formula & symmetry & theory & conduction-band effective mass [m0] \\
\hline
Ti11PbS2O26 & P-4m2 & ML-r2SCAN+U & 3 \\
K2ZrGe2O7 & C2/c & ML-DFT (r2SCAN) & 0.5 \\
Ga9Sb13 & R-3m & ML-r2SCAN+rVV10 & 0.19 \\
NaInSb4 & C2 & ML-r2SCAN+rVV10 & 0.26 \\
ZrAl5CuTe3S13 & P-3m1 & ML-r2SCAN+rVV10 & 0.7 \\
C6H12N2S4 & C2/m & ML-r2SCAN+rVV10 & 2.0 \\
LiZnBe5BO8 & P-42m & ML-DFT (r2SCAN) & 0.6 \\
Fe2H4IrC3O7 & Pc & ML-r2SCAN+U+rVV10 & 15 \\
NiZrTeO6 & P-31c & ML-r2SCAN+U & 0.7 \\
Al5O3F9 & R-3c & ML-DFT (r2SCAN) & 0.5 \\
ScSbO4 & I4_1md & ML-r2SCAN+rVV10 & 0.4 \\
Ta6Si2O11 & P-1 & ML-DFT (r2SCAN) & 2.2 \\
H15C21Cl2O6F & P-1 & ML-r2SCAN+rVV10, without spin-orbit coupling, over all directions & 10 \\
Ca5B4TeO14 & P4/mnc & ML-DFT (r2SCAN) & 1.0 \\
CaY2Se4 & Cmcm & ML-r2SCAN+rVV10 & 0.5 \\
CsTh2As24Os8Au & P-1 & ML-DFT (r2SCAN) & 0.8 \\
MgMn2Br6 & P-1 & ML-r2SCAN+U+rVV10 & 2.5 \\
Pd6Li4O13 & C2/m & ML-r2SCAN+U & 2.3 \\
MnO6N2H4Br2 & P2_1 & ML-r2SCAN+rVV10 & 11 \\
RbTeO3·6H2O & R3 & ML-r2SCAN+rVV10 & 2.3 \\
Ge16H24I2N4O2S2 & P-1 & ML-r2SCAN+rVV10 & 1.1 \\
Rb2SnI2H2 & I4/mmm & ML-r2SCAN+rVV10 & 0.3 \\
BaIn4Se7 & Pmmn & ML-r2SCAN+rVV10 & 0.24 \\
Rb3Li3TaBr2Cl6 & Cc & ML-DFT (r2SCAN) & 7 \\